Estimates for ideal, clean interfaces

Within ML-r2SCAN+rVV10, cubic YMg(100) deposited on β-In2S3(001) (remark: this method failed a lab check: work of separation) is found to have a work of separation of 3.2 J/m².
Within ML-r2SCAN+rVV10, monoclinic NbSb2(20-1) deposited on rhombohedral Bi2Te2Se(0001) (remark: this method failed a lab check: work of separation) is found to have a work of separation of 0.4 J/m².
P63/mmc Hf(0001) on P-3m1 TiS2(0001) was studied in ML-r2SCAN+rVV10 (remark: this method failed a lab check: work of separation), where its work of separation equals 3.2 J/m².
Within ML-r2SCAN+rVV10, L21 Co2FeAl(100) deposited on L21 Co2MnAl(111) is found to have a work of separation of 5 J/m².
Within ML-r2SCAN+rVV10, cubic ZnGa2O4(100) deposited on tetragonal AgGaS2(101) is found to have a work of separation of 1.7 J/m².
c-BN(110) deposited on ferroelectric orthorhombic ZrO2(110) was studied in ML-r2SCAN+rVV10, where its work of separation equals 2.5 J/m².
hexagonal Be(0001) deposited on trigonal CaSb2O6(11-20) was studied in ML-r2SCAN+rVV10 (remark: this method failed a lab check: work of separation), where its work of separation equals 3.5 J/m².
Within ML-r2SCAN+rVV10, hcp Lu(0001) deposited on cubic Cs2GeF6(110) (remark: this method failed a lab check: work of separation) is found to have a work of separation of 0.8 J/m².